# Predictions of a model fitted to DFT for real and hypothetical materials (not calculations)

Compound & Theory & Remark & Electron barrier [eV] \\
\hline
TiSe$_2$/PtS$_2$ monolayer junction & ML-r2SCAN+rVV10 with HSE06 band edges & this method failed a lab check & 1.18 \\